Machine-learning estimates, not calculations

YPd3(111) (Pm-3m) grown on MoO2(10-1) (P21/c); ML-predicted r²SCAN+rVV10; work of separation 2 J/m²
LuTaO4(010) (P2/c) grown on CsO(010) (Immm); ML-predicted r²SCAN+rVV10; work of separation 0.5 J/m²
Ir(100) (Fm-3m) grown on CsF(100) (Fm-3m); ML-predicted r²SCAN+rVV10 (remark: this method failed a lab check: work of separation); work of separation 0.5 J/m²
P63/mcm Sc5Ge3(0001) on P6/mmm TaB2(0001); ML-predicted r²SCAN+rVV10; work of separation 3.6 J/m²
Co2MnSi(111) (Fm-3m) grown on Y2Si2O7(110) (C2/m); ML-predicted r²SCAN+rVV10 (remark: this method failed a lab check: work of separation); work of separation 1.5 J/m²
Nb3Au(100) (Pm-3n) grown on BaSb2O6(10-12) (P-31m); ML-predicted r²SCAN+rVV10 (remark: this method failed a lab check: work of separation); work of separation 3.3 J/m²
Cr2AlC(0001) (P63/mmc) grown on TiIr3(111) (Pm-3m); ML-predicted r²SCAN+rVV10; work of separation 6.4 J/m²
TaSi2(10-11) (P6422) grown on WSi2(110) (I4/mmm); ML-predicted r²SCAN+rVV10; work of separation 3.5 J/m²
P6/mmm ZrB2(10-11) on C2/m SrBi2O4(100); ML-predicted r²SCAN+rVV10 (remark: this method failed a lab check: work of separation); work of separation 0.9 J/m²
ZrSi(010) (Cmcm) grown on TlCl(110) (Pm-3m); ML-predicted r²SCAN+rVV10 (remark: this method failed a lab check: work of separation); work of separation 0.6 J/m²
FePt(101) (P4/mmm) grown on HfC(100) (Fm-3m); ML-predicted r²SCAN+rVV10; work of separation 2.4 J/m²
V3Sb(111) (Pm-3n) grown on HfTe5(010) (Cmcm); ML-predicted r²SCAN+rVV10; work of separation 1.9 J/m²
Be(0001) on Mo-ended Mo3Si(110) (A15 structure); ML-predicted r²SCAN+rVV10 (remark: this method has passed no lab check, and failed one on pairs that react); work of separation 4.3 J/m²
Zn(0001) bonded to Ta-ended 211 MAX-type Ta2AlC(0001); ML-predicted r²SCAN+rVV10 (remark: this method has passed no lab check, and failed one on pairs that react); work of separation 3.5 J/m²
CaIn2P2(0001) (P63/mmc) grown on ZrO2(111) (Fm-3m); ML-predicted r²SCAN+rVV10; work of separation 1 J/m²
ZrW2(100) (Fd-3m) grown on TiW(111) (Fd-3m) [bcc (111)]; ML-predicted r²SCAN+rVV10; work of separation 5.3 J/m²
NbRu(101) (P4/mmm) grown on NbIr(101) (P4/mmm); ML-predicted r²SCAN+rVV10; work of separation 4.8 J/m²
CoGe2(201) (Cmce) grown on Pd(110) (Fm-3m); ML-predicted r²SCAN+rVV10; work of separation 3.8 J/m²
PtSe2(0001) (P-3m1) grown on LaCuO2(01-12) (R-3m); ML-predicted r²SCAN+rVV10 (remark: this method failed a lab check: work of separation); work of separation 0.5 J/m²
TiTc(111) (Pm-3m) grown on SnS(100) (Pnma); ML-predicted r²SCAN+rVV10 (remark: this method failed a lab check: work of separation); work of separation 2.9 J/m²
Fm-3m Pt(111) on P-3m1 MgO2H2(0001); ML-predicted r²SCAN+rVV10 (remark: this method failed a lab check: work of separation); work of separation 0.5 J/m²
In(001) (I4/mmm) grown on Nb2Se3(10-1) (P21/m); ML-predicted r²SCAN+rVV10; work of separation 0.7 J/m²
I4mm BaSrTi2O6(110) [perovskite (100)] on I-42m Cu2ZnGeSe4(001); ML-predicted r²SCAN+rVV10; work of separation 0.9 J/m²
NbRh3(110) (Pm-3m) grown on NbAu2(10-11) (P6/mmm); ML-predicted r²SCAN+rVV10; work of separation 4 J/m²
In(101) (I4/mmm) grown on LiPd(10-11) (P-6m2); ML-predicted r²SCAN+rVV10; work of separation 1.9 J/m²
PdTe(10-10) (P63/mmc) grown on Bi2O2Te(112) (I4/mmm); ML-predicted r²SCAN+rVV10 (remark: this method failed a lab check: work of separation); work of separation 0.5 J/m²
Al(111) on Mo-ended MoB2(0001) (rhombohedral MoB2 structure); ML-predicted r²SCAN+rVV10 (remark: this method has passed no lab check, and failed one on pairs that react); work of separation 4.1 J/m²
WB(001) (I41/amd) grown on Ru(10-11) (P63/mmc); ML-predicted r²SCAN+rVV10; work of separation 5.5 J/m²
Ga(100) (Cmce) grown on CuMnAs(001) (P4/nmm); ML-predicted r²SCAN+rVV10; work of separation 2.4 J/m²
I4/mmm TiAl3(101) on R-3c InBO3(10-14); ML-predicted r²SCAN+rVV10 (remark: this method failed a lab check: work of separation); work of separation 2 J/m²
HfSi(210) (Pnma) grown on YNi2(110) (Fd-3m); ML-predicted r²SCAN+rVV10; work of separation 3.4 J/m²
TiAl3(101) (I4/mmm) grown on ZnF2(101) (P42/mnm); ML-predicted r²SCAN+rVV10 (remark: this method failed a lab check: work of separation); work of separation 1.9 J/m²